{"compound": "BaLa2Gd2O7", "space_group": "I4/mmm, No. 139", "system": "Pt incorporated on the Gd sublattice (Pt_Gd)", "method": "ML-r2SCAN with HSE06 band edges", "remark": "further charges may be stable", "ε(0/+1) − E_v [eV]": 1.94}
{"compound": "Ba2B2O5", "space_group": "Ima2, No. 46", "system": "B vacancy defect (Vac_B)", "method": "ML-r2SCAN with HSE06 band edges", "remark": "further charges may be stable", "ε(0/+1) − E_v [eV]": 1.07}
{"compound": "CaSeO4", "space_group": "I41/a", "system": "interstitial Hf", "method": "ML-hybrid DFT (HSE06)", "remark": "further charges may be stable", "ε(0/+1) − E_v [eV]": 3.33}
{"compound": "W7MoSe16", "space_group": "P-6m2, No. 187", "system": "W antisite on the Mo site (W_Mo)", "method": "ML-r2SCAN+rVV10 with HSE06 band edges", "remark": "further charges may be stable", "ε(0/+1) − E_v [eV]": 0.01}
{"compound": "BaPbS4", "space_group": "I4", "system": "Pb vacancy", "method": "ML-r2SCAN with HSE06 band edges", "remark": "further charges may be stable", "ε(0/+1) − E_v [eV]": 0.34}
{"compound": "PtS2", "space_group": "P-3m1, No. 164", "system": "Rh in an interstitial position (Rh_i)", "method": "ML-hybrid DFT (HSE06)", "remark": "further charges may be stable", "ε(0/+1) − E_v [eV]": 0.71}
{"compound": "BaBi2MgO5", "space_group": "I4/mcm, No. 140", "system": "Bi vacancy defect (Vac_Bi)", "method": "ML-r2SCAN with HSE06 band edges", "remark": "further charges may be stable", "ε(0/+1) − E_v [eV]": 0.66}
{"compound": "CsAlSbTe5", "space_group": "Pnma, No. 62", "system": "Te vacancy defect (Vac_Te)", "method": "ML-DD-RSH-CAM", "remark": "further charges may be stable", "ε(0/+1) − E_v [eV]": 0.39}
{"compound": "AgIn2PSe2", "space_group": "I-4m2", "system": "I on Se's site", "method": "ML-hybrid DFT (HSE06)", "remark": "further charges may be stable", "ε(0/+1) − E_v [eV]": 0.85}
{"compound": "ScCrN3", "space_group": "P21/m, No. 11", "system": "N self-interstitial (N_i)", "method": "ML-r2SCAN with HSE06 band edges", "remark": "further charges may be stable", "ε(0/+1) − E_v [eV]": 1.22}
{"compound": "KTlInAlTe4", "space_group": "P4/nbm, No. 125", "system": "Tl self-interstitial (Tl_i)", "method": "ML-r2SCAN+rVV10 with HSE06 band edges", "remark": "further charges may be stable", "ε(0/+1) − E_v [eV]": 1.44}
{"compound": "Si3P4", "space_group": "P-43m, No. 215", "system": "S incorporated on the P sublattice (S_P)", "method": "ML-DD-RSH-CAM", "remark": "further charges may be stable", "ε(0/+1) − E_v [eV]": 0.89}
{"compound": "Mg3Al14O24", "space_group": "Cm, No. 8", "system": "Cl incorporated on the O sublattice (Cl_O)", "method": "ML-hybrid DFT (HSE06)", "remark": "further charges may be stable", "ε(0/+1) − E_v [eV]": 6.09}
{"compound": "Si2SeS3", "space_group": "Cm, No. 8", "system": "Sb incorporated on the Se sublattice (Sb_Se)", "method": "ML-r2SCAN+rVV10 with HSE06 band edges", "remark": "further charges may be stable", "ε(0/+1) − E_v [eV]": 0.96}
{"compound": "SrPbO3", "space_group": "R-3, No. 148", "system": "Bi incorporated on the Pb sublattice (Bi_Pb)", "method": "ML-r2SCAN with HSE06 band edges", "remark": "further charges may be stable", "ε(0/+1) − E_v [eV]": 2.02}
{"compound": "Y2Hf2O5Te2", "space_group": "I4/mmm, No. 139", "system": "Te vacancy defect (Vac_Te)", "method": "ML-DD-RSH-CAM", "remark": "further charges may be stable", "ε(0/+1) − E_v [eV]": 1.79}